Estimated by a model fitted to DFT

Crystal, Functional, Remark, Work of separation [J m-2]
TiC(100) (Fm-3m)/CoSn2(101) (I4/mcm) junction, ML-estimated r2SCAN+rVV10, -, 1.6
Cmce KO(111) on Fm-3m K2Se(111), ML-estimated r2SCAN+rVV10, -, 0.4
LaCd(111) (Pm-3m)/Ta4AlC3(0001) (P63/mmc) junction, ML-estimated r2SCAN+rVV10, -, 2.8
Zr(0001) (P63/mmc)/NaHF2(01-12) (R-3m) junction, ML-estimated r2SCAN+rVV10, this method failed a lab check: work of separation, 0.8
YbIn(111) (Pm-3m)/C(0001) (P63/mmc) junction, ML-estimated r2SCAN+rVV10, -, 0.8
Ti3AlC(110) (Pm-3m)/CdSe(110) (F-43m) junction, ML-estimated r2SCAN+rVV10, this method failed a lab check: work of separation, 2.7
MnBi(10-10) (P63/mmc)/Ba2ZnN2(110) (I4/mmm) junction, ML-estimated r2SCAN+rVV10, this method failed a lab check: work of separation, 0.8
Ba2Bi2O5(100) (P21/c)/SnS2(0001) (P-3m1) junction, ML-estimated r2SCAN+rVV10, -, 0.3
PbI2(0001) (P63mc)/KBiS2(10-14) (R-3m) junction, ML-estimated r2SCAN+rVV10, -, 0.2
NbN(10-12) (P-6m2)/YCu5(10-10) (P6/mmm) junction, ML-estimated r2SCAN+rVV10, -, 3.5
HoRh(110) (Pm-3m)/Hf5Al3N(10-10) (P63/mcm) junction, ML-estimated r2SCAN+rVV10, -, 3.2
Fm-3m Fe3Si(110) on I41/amd BaCu2O2(100), ML-estimated r2SCAN+rVV10, this method failed a lab check: work of separation, 1.6
Mo2GaC(0001) (P63/mmc)/SrF2(111) (Fm-3m) junction, ML-estimated r2SCAN+rVV10, this method failed a lab check: work of separation, 0.7
Mo(110) on Cu2O(111) (cuprite structure), ML-estimated r2SCAN+rVV10, this method failed a lab check: a work of adhesion's change between two substrates, 3
CrB(111) (Cmcm)/LaZn5(10-10) (P6/mmm) junction, ML-estimated r2SCAN+rVV10, -, 2.8
ScAl3(100) (Pm-3m)/Co2MnGa(111) (Fm-3m) junction, ML-estimated r2SCAN+rVV10, -, 4.3
V(110)/CrB-structured VB(101), ML-estimated r2SCAN+rVV10, "this method has passed no lab check, and failed one on pairs that react", 5.3
TiSi2(010) (Cmcm)/Nb2Se(001) (C2/m) junction, ML-estimated r2SCAN+rVV10, -, 2.5
TiB(101) (Pnma)/LaCuOS(101) (P4/nmm) junction, ML-estimated r2SCAN+rVV10, this method failed a lab check: work of separation, 2.5
Zn(0001) (P63/mmc)/AlInP2(100) (P-4m2) [zincblende (110)] junction, ML-estimated r2SCAN+rVV10, this method failed a lab check: work of separation, 0.8
Zn2PN3(100) (Cmc21)/Ba2PbO4(110) (I4/mmm) junction, ML-estimated r2SCAN+rVV10, -, 1.2
LaSn3(100) (Pm-3m)/P(010) (Cmce) junction, ML-estimated r2SCAN+rVV10, this method failed a lab check: work of separation, 1
Mo5Si3(100) (I4/mcm)/Cu6Sn5(100) (C2/c) junction, ML-estimated r2SCAN+rVV10, -, 3.2
PdGe(111) (Pnma)/ZrN(100) (Fm-3m) junction, ML-estimated r2SCAN+rVV10, -, 2.1
FeAl6(001) (Cmcm)/CaIr2P2(10-10) (P3221) junction, ML-estimated r2SCAN+rVV10, this method failed a lab check: work of separation, 2.6
Sr2Ru3O10(100) (C2/m)/NiGe(001) (Pnma) junction, ML-estimated r2SCAN+rVV10, -, 1.8
Sn(100)/fluorite-structured ThO2(110), ML-estimated r2SCAN+rVV10, this method failed a lab check: a work of adhesion's change between two substrates, 0.6
MnSb(10-11) (P63/mmc)/Pt(110) (Fm-3m) junction, ML-estimated r2SCAN+rVV10, -, 3.7
Ti5Te4(110) (I4/m)/Ba3GeO(010) (Pnma) junction, ML-estimated r2SCAN+rVV10, this method failed a lab check: work of separation, 1
BaMoO3(111) (Pm-3m)/Sb2Te(0001) (P-3m1) junction, ML-estimated r2SCAN+rVV10, -, 1.4
LaB6(111) (Pm-3m)/Co2MnSi(111) (Fm-3m) junction, ML-estimated r2SCAN+rVV10, -, 2.9
Rh(111)/rock salt-structured SrO(110), ML-estimated r2SCAN+rVV10, this method failed a lab check: a work of adhesion's change between two substrates, 1.5